Estimates for ideal, clean interfaces

We ran surrogate r2SCAN+rVV10 on Pbam Ru5Si3(100) on Pm-3m NiAl(110) and found that its W_sep is 3.8 J/m^2.
We ran surrogate r2SCAN+rVV10 on the cubic PtSn₂ (111)/perovskite CaSnO₃ (010) interface (remark: this method failed a lab check: work of separation) and found that its W_sep is 1.1 J/m^2.